Surrogate-model predictions

compound  method  remark  interfacial work of separation [J m-2]
I4/mcm Mo2B(101) on I4/mmm TiGa3(001)  ML-estimated r2SCAN+rVV10  -  4.19
I4/mcm CoSn2(100) on Im-3m K(111)  ML-estimated r2SCAN+rVV10  -  1.23
AlB2-type YSi2(11-20) on top of Ca3SnO(110)  ML-estimated r2SCAN+rVV10  this method failed a lab check: work of separation  1.02
Fm-3m Ca(110) on P4mm PbTiO3(100)  ML-estimated r2SCAN+rVV10  this method failed a lab check: work of separation  2.21
CdZnTe2(100) [zincblende (110)] on top of CdTe(100)  ML-estimated r2SCAN+rVV10  -  0.35
ilmenite-type CaSnO3(10-14) on top of Li2S(110)  ML-estimated r2SCAN+rVV10  -  1.34
Cmcm Hf3AlN(001) on I4/mmm Sr2TiO4(001)  ML-estimated r2SCAN+rVV10  this method failed a lab check: work of separation  1.34
Fm-3m YH2(111) on Imma BaAg2(112)  ML-estimated r2SCAN+rVV10  -  1.03
InGaN2(100) [wurtzite (11-20)] on top of KMgH3(110)  ML-estimated r2SCAN+rVV10  -  1.38
TiTe2(0001) on top of NdB6(111)  ML-estimated r2SCAN+rVV10  -  0.49
TaAs(103) on top of V3Ge(100)  ML-estimated r2SCAN+rVV10  -  3
FeNi3(100) on top of BaI2(100)  ML-estimated r2SCAN+rVV10  this method failed a lab check: work of separation  0.82